Estimates for ideal, clean interfaces

At the surrogate r²SCAN+rVV10 level, SrZrO₃ (001) (Pnma)/LiCoO₂ (101̄4) (R3̄m) shows a work of separation of 1.28 J/m².
According to surrogate r²SCAN+rVV10, ScS (100) (Fm3̄m)/PdCoO₂ (011̄5) (R3̄m) has a work of separation of 3.19 J/m².
At the surrogate r²SCAN+rVV10 level, TiAl (101) in contact with Al-ended Ta₂AlC (0001) (remark: this method has passed no lab check, and failed one on pairs that react) shows a work of separation of 3.3 J/m².
According to surrogate r²SCAN+rVV10, Al (100) (Fm3̄m)/Ir₂Si (001) (Pnma) has a work of separation of 3.95 J/m².
At the surrogate r²SCAN+rVV10 level, BaNb₇O₉ (001) (P4/mmm)/YSF (101̄0) (P6₃/mmc) (remark: this method failed a lab check: work of separation) shows a work of separation of 0.8 J/m².
According to surrogate r²SCAN+rVV10, Co₂FeAl (110) (Fm3̄m)/NbIr₃ (100) (Pm3̄m) has a work of separation of 5.35 J/m².
At the surrogate r²SCAN+rVV10 level, Pbam Bi2Al4O9(010) on P-43m Cu3TaSe4(110) shows a work of separation of 0.84 J/m².
At the surrogate r²SCAN+rVV10 level, P42/mnm RuO2(110) on I-43m Ca4Al6O13(100) (remark: this method failed a lab check: work of separation) shows a work of separation of 1.03 J/m².
According to surrogate r²SCAN+rVV10, Im-3m Mo(100) on P4/nmm ZrS(001) has a work of separation of 2.57 J/m².
At the surrogate r²SCAN+rVV10 level, Fm-3m HfN(100) on Fd-3m LiZn(111) shows a work of separation of 1.51 J/m².
At the surrogate r²SCAN+rVV10 level, KZnF₃ (100) (Pm3̄m)/RuP₂ (101) (Pnnm) shows a work of separation of 0.97 J/m².
According to surrogate r²SCAN+rVV10, CaZn₂P₂ (101̄1) (P3̄m1)/CuSbS₂ (001) (Pnma) has a work of separation of 0.57 J/m².
At the surrogate r²SCAN+rVV10 level, Nb₃Si₂ (111) (P4/mbm)/Cr₂AlC (0001) (P6₃/mmc) shows a work of separation of 4.73 J/m².
At the surrogate r²SCAN+rVV10 level, I41md TaAs(001) on Pnma SrNbO3(010) shows a work of separation of 1.15 J/m².
At the surrogate r²SCAN+rVV10 level, Co₂Al₉ (011) (P2₁/c)/LiRhO₂ (0001) (R3̄m) (remark: this method failed a lab check: work of separation) shows a work of separation of 1.3 J/m².
According to surrogate r²SCAN+rVV10, Ca (110) (Fm3̄m)/Sr₂NBr (101̄4) (R3̄m) (remark: this method failed a lab check: work of separation) has a work of separation of 0.83 J/m².
According to surrogate r²SCAN+rVV10, Pm-3m MgAu(100) on P-3m1 MgBe2N2(10-11) (remark: this method failed a lab check: work of separation) has a work of separation of 0.84 J/m².
According to surrogate r²SCAN+rVV10, Ca₂Si (011) (Pnma)/Ca₂Nb₂O₇ (110) (Fd3̄m) has a work of separation of 1.24 J/m².
According to surrogate r²SCAN+rVV10, CrB₄ (100) (Pnnm)/Ba₃SnO (100) (Pm3̄m) has a work of separation of 2.89 J/m².
According to surrogate r²SCAN+rVV10, YSi₂ (001) (I4₁/amd)/YCrO₃ (001) (Pnma) (remark: this method failed a lab check: work of separation) has a work of separation of 1.37 J/m².
According to surrogate r²SCAN+rVV10, SrCaSi (100) (Pnma)/YOF (0001) (R3̄m) has a work of separation of 0.47 J/m².
At the surrogate r²SCAN+rVV10 level, Re (101̄0) (P6₃/mmc)/YGe₃ (001) (Cmcm) shows a work of separation of 3.36 J/m².
According to surrogate r²SCAN+rVV10, IrSi (011) (Pnma)/CuInSe₂ (101) (I4̄2d) (remark: this method failed a lab check: work of separation) has a work of separation of 1.35 J/m².
At the surrogate r²SCAN+rVV10 level, ScAl₃ (100) (Pm3̄m)/AgIn₅Se₈ (001) (P4̄2m) (remark: this method failed a lab check: work of separation) shows a work of separation of 1.24 J/m².